Calculated results with some random noise added

* monoclinic HfO2, empty O lattice site paired with one Y atom in place of a host Hf atom at nearest-neighbour distance: approximate HSE06 neutral-state association energy 3.99 eV